Values estimated by a neural network for possibly hypothetical materials

With ML-DFT-HSE06, we obtain for Ti<sub>3</sub>NbAl<sub>3</sub> in Cmm2, no. 35 a predicted bandgap of 0.00 eV.
Calculations on Cd<sub>4</sub>Te<sub>2</sub>SeS in I-42m, no. 121 with ML-r2SCAN and r2SCAN+rVV10 yield a static relative permittivity of 10.4.
Calculations on Zn<sub>2</sub>SF<sub>2</sub> in Ibam, no. 72 with ML-DFT-r2SCAN yield an effective mass of a hole (m*<sub>h</sub>) of 1.23 m_e.
Calculations on a vacant La site (Va<sub>La</sub>) in BaLaInO<sub>4</sub> (barium lanthanum indate) in Pca2<sub>1</sub>, no. 29 with ML-r2SCAN with HSE06 band edges (remark: further charges may be stable) yield a charge-state transition level (+/0) referenced to the VBM of 0.74 eV.
Calculations on amorphous iron-lutetium-cobalt (70 at.% Fe, 23 at.% Lu and 7 at.% Co) with ML-DFT-r2SCAN (remark: a learned potential made the glass) yield an E<sub>form</sub> of 0.01 eV atom⁻¹.
Calculations on amorphous Te32Si68 with ML-r2SCAN+rVV10 (remark: a learned potential made the glass) yield a volumetric mass density of 3.66 g cm⁻³.
With an ML model of a dielectric-dependent hybrid+SOC, we obtain for CaTiO3/CaSnO3 on CaZrO3(001) (remark: this method failed a lab check) a valence band offset E<sub>v</sub>(first layer) − E<sub>v</sub>(second layer) of 0.94 eV.
Calculations on the NaBiSe<sub>2</sub>(100) surface in Fd-3m, no. 227 with an ML model of the study of adsorption in HSE06+D4 (starting from r2SCAN's structures) yield a HSE06+D4 adsorption energy of sulfur of 0.67 eV.
With ML-r2SCAN with HSE06's shift, we obtain for amorphous S7Se93 (remark: a learned potential made the glass; this method failed a lab check) a predicted Tauc optical gap of 1.50 eV.
Calculations on the Li<sub>2</sub>Mg<sub>2</sub>ScCo<sub>4</sub>Si<sub>6</sub>(0001) surface in R-3m, no. 166 with ML-RPBE yield a *OH adsorption energy ΔE from RPBE of -1.10 eV.
Calculations on melt-quenched amorphous Ta-La-Si-O (cation ratio Ta:La:Si = 48:29:23) with ML-r2SCAN+rVV10 (remark: a learned potential made the glass) yield a tensile modulus of 79 GPa.
With ML-r2SCAN+rVV10 with HSE06 band edges, we obtain for TiAl(101)/BaWO<sub>4</sub>(101) a Schottky barrier to the conduction band of 1.33 eV.
With ML-DFT-r2SCAN, we obtain for melt-quenched amorphous indium-tellurium-selenium-sulfur (33 at.% In, 9 at.% Te, 42 at.% Se and 16 at.% S) (remark: a learned potential made the glass) a static dielectric constant ε<sub>0</sub> of 18.9.
With ML-DFT-r2SCAN, we obtain for the Ni<sub>3</sub>B/6H-SiC(0001) contact an interfacial energy of 1.48 J m⁻².
With ML-r2SCAN+rVV10, we obtain for amorphous Ge54Co46 oxide (remark: a learned potential made the glass) a volumetric mass density of 4.45 g cm⁻³.
Calculations on PdGe on N-terminated diamond(001) with ML-r2SCAN with HSE06 band edges (remark: this method failed a lab check) yield a Schottky barrier to the conduction band of 3.26 eV.
With ML-r2SCAN+U and HSE06, we obtain for MgFeO2 in P-421m a static relative permittivity of 11.9.
With ML-r2SCAN with HSE06 band edges, we obtain for the Li self-interstitial (Li<sub>i</sub>) in NaLiGa<sub>2</sub>Si<sub>2</sub>O<sub>8</sub> in P1, no. 1 (remark: further charges may be stable) a charge-state transition level (+/0) referenced to the VBM of 5.26 eV.
Calculations on the (001) surface of C2H3CuN4Hg in P21/c (from the bulk band edges) with ML-DFT-HSE06 yield a VBM depth below vacuum of 5.86 eV.
With ML-DFT-r2SCAN, we obtain for the Sc–Ge exchange defect in Sr<sub>3</sub>Sc<sub>3</sub>VGe<sub>2</sub>O<sub>14</sub> in P321, no. 150 (charge: 0) a formation energy of a close antisite pair of 1.59 eV.
With an ML model of a dielectric-dependent hybrid+SOC, we obtain for the PbHfO<sub>3</sub>/BaZrO<sub>3</sub> heterojunction, strained to LaScO<sub>3</sub> (001) (remark: this method failed a lab check) a conduction band offset E<sub>c</sub>(second layer) − E<sub>c</sub>(first layer) of 0.77 eV.
Calculations on Sn<sub>i</sub> diffusion in LaYAg<sub>2</sub>Sn<sub>2</sub> in Pmn2<sub>1</sub>, no. 31 (path: the easiest) with ML-r2SCAN on a learned potential's paths yield a diffusion barrier of 0.66 eV.
Calculations on Zn<sub>3</sub>V<sub>2</sub>O<sub>8</sub> (zinc orthovanadate) in P4<sub>3</sub>32, no. 212 with ML-DFT-r2SCAN yield a direction-averaged coefficient of linear thermal expansion (CLTE) at room temperature of 8.1 ppm/°C.
Calculations on a monoclinic TaAs<sub>2</sub>(10-1)/cubic MnO(100) stack with ML-r2SCAN+rVV10 with HSE06 band edges (remark: this method failed a lab check) yield a Schottky barrier to the conduction band of 1.88 eV.